Pd8Al2Bi (Cm) by ML-r²SCAN → elastic tensor component C12 125 GPa